Surrogate-model predictions

Task: estimate the ML-HSE06 result for the Fe_Hf–Ti_Hf complex in ordered Hf0.5Zr0.5O2 (Pc) (atomically ordered alloy).
Answer: binding energy (positive if they attract) (Fe_Hf(0) + Ti_Hf(0) → Fe_Hf–Ti_Hf(0)) 0.16 eV

Task: estimate the ML-predicted HSE06 result for Sb on Si's site next to interstitial H in 3C-SiC (F-43m) (remark: shallow levels aren't counted).
Answer: transition level above valence band (+2/0) 1.21 eV

Task: estimate the estimated HSE06 result for Ca on Al's site next to Mo on Al's site in α-Al2O3 (R-3c).
Answer: binding energy (positive if they attract) (Fermi level at mid-gap) 0.62 eV

Task: estimate the ML-HSE06 result for the N_O–Sc_Hf complex in baddeleyite-type hafnium(IV) oxide.
Answer: binding energy (positive if they attract) (between neutral defects) 1.64 eV